Neural-network predictions for materials that may not exist (not calculations).

With ML-r²SCAN and r²SCAN+rVV10, we obtain for C12H38B4N2O6 (space group P-1) a static k value of 3.6.
Calculations on a (121)-oriented surface of Bi2Ge4O11 (space group P42/m) with ML-r2SCAN yield an E_vac − E_VBM of 6.9 eV.
With ML-r2SCAN, we obtain for a (111)-oriented surface of MgCa3F8 (space group Pm-3m) an E_vac − E_VBM of 8.6 eV.
Calculations on a Cd0.4375Zn0.5625Se/In0.3125Ga0.6875P0.9375Sb0.0625 heterostructure (substrate: Ge(110)) with ML-HSE06 with spin–orbit coupling (remark: this method failed a lab check) yield an electron barrier from Zn0.5625Cd0.4375Se into In0.3125Ga0.6875P0.9375Sb0.0625 of 0.4 eV.
Calculations on Pu2MnSrS4 (space group Cmcm) with ML-HSE06 yield a predicted bandgap energy of 0.2 eV.
With ML-r2SCAN, we obtain for Mg2SrTeO6 (space group P-1) (at 300 K) a lattice contribution to thermal conductivity in the isotopically pure limit of 5 W/m·K.
Calculations on Ni31In17 (space group P3m1) with ML-r²SCAN+rVV10 yield a shear modulus G of 55 GPa.
Calculations on the (151) surface of Nb4Te (space group Fdd2) with ML-r2SCAN yield a surface energy per unit area of 1.6 J m-2.
With ML-r2SCAN, we obtain for HfNa2GeSe4 (space group P2/m) a predicted bandgap energy of 0.5 eV.
With ML-r2SCAN, we obtain for a neutral missing magnesium atom (V(Mg)) in SnMgY (space group P-62m) (Mg-rich) a formation enthalpy of 0.7 eV.
Calculations on amorphous As34Al31Sn28Zn7 oxide with ML-r²SCAN+rVV10 (remark: a learned potential made the glass) yield a density of 4.8 g/cm^3.
Calculations on Cs2In2(Te4O10)(TeO3)2 (space group P-1) with ML-HSE06 yield an electronic contribution to the dielectric constant of 3.4.
Calculations on oxygen-site nitrogen (N(O)) in silicon(IV) oxide (space group P3221) with ML-PBE0 (remark: further charges may be stable) yield an ε(0/−1) − E_v of 4.3 eV.
Calculations on the (100) surface of Cr3GeC (space group Cmcm) with ML-r2SCAN yield a work function of 4.3 eV.
With ML-r²SCAN+rVV10 with HSE06 band edges, we obtain for the bcc Ta(100)/cubic Dy2O3(110) interface (remark: this method failed a lab check; 4f levels left out) an n-type Schottky barrier of 1.0 eV.
Calculations on Ca3SrBa8As8 (space group Pm) with ML-r2SCAN yield an isotopically pure average lattice thermal conductivity at 300 K (r2SCAN, BTE) of 0.8 W/m·K.